compound  method  remark  n(633 nm)
non-crystalline Si0.63Zr0.25Al0.12O1.94  ML-r2SCAN with HSE06's shift  a learned potential made the glass; this method failed a lab check  1.642